Surrogate-model predictions

| Formula | Functional | Remark | Ideal work of separation [J/m²] |
|---|---|---|---|
| MgAl2Se4 (0001) [R-3m] with a LiPb (11-20) [R-3m] overlayer | ML-predicted r2SCAN+rVV10 | this method failed a lab check: work of separation | 0.3 |
| P63/mmc Tl(10-11) on I41/amd MoB(001) | ML-predicted r2SCAN+rVV10 | - | 1.7 |
| NaO (10-10) [P-62m] with a RuO2 (110) [P42/mnm] overlayer | ML-predicted r2SCAN+rVV10 | this method failed a lab check: work of separation | 1.4 |
| Sr2TiO4 (001) [I4/mmm] with a LaAlO3 (01-12) [R-3c] overlayer | ML-predicted r2SCAN+rVV10 | - | 1.1 |
| BaNbO3 (110) [Pm-3m] with a Ti2N (111) [P42/mnm] overlayer | ML-predicted r2SCAN+rVV10 | - | 2.3 |
| CdTe (111)A [F-43m] with a PrPt2 (111) [Fd-3m] overlayer | ML-predicted r2SCAN+rVV10 | this method failed a lab check: work of separation | 1.7 |
| TaO2 (100) [P42/mnm] with a LiTl (100) [Pm-3m] overlayer | ML-predicted r2SCAN+rVV10 | - | 1.3 |
| OsAl2 (101) [I4/mmm] with a ZrNi3 (0001) [P63/mmc] overlayer | ML-predicted r2SCAN+rVV10 | this method failed a lab check: work of separation | 4.1 |